However they are worded, all statements below give machine-learned estimates of the named method's results, not calculations or measurements. Some random noise has been added.

In estimated r²SCAN+rVV10, the film-substrate work of separation (including relaxation, with the impurity remaining on the surface where it is more stable) associated with the Ta(110)/AlN(11-20) (wurtzite type) interface with Al at a coverage of 1/4 ML (remark: this method failed its lab check) is about 2.61 J/m2.
The table lists the estimated r²SCAN+rVV10 work of separation (relaxed, with the impurity staying on whichever surface gives the lower energy) for B-terminated HfB2(0001) (aluminium diboride type) coated with Cd(0001), with B at 1/3 monolayer coverage at the boundary (remark: this method has passed no lab check, and failed one on pairs that react) as 1.2 J/m2.
The predicted relaxed work of separation (impurity left on the energetically preferred surface) for the In(101)/Ni2Si(210) (Co2Si type) interface after the addition of 1.25 ML of Cl (remark: not checked against measurements), using estimated DFT (r2SCAN), is 0.3 J/m2.
Turning to the W(110)/Ti5Si3(10-10) (Mn5Si3 type) interface after the addition of 8.6 atoms/nm² of Cl (remark: this method has passed no lab check, and failed one on pairs that react), the estimated r²SCAN+rVV10 work of separation (relaxed separated slabs minus the joined interface, per unit area, with the impurity on its preferred side) amounts to 1.07 J/m2.
The estimated r²SCAN+rVV10 value of the relaxed work of separation for Ta(110) on MgO(110) (rock salt type) with 1.3e15 atoms/cm² of Mn trapped beneath the film (remark: this method failed a lab check: a work of adhesion's change between two substrates) is 2.85 J/m2.
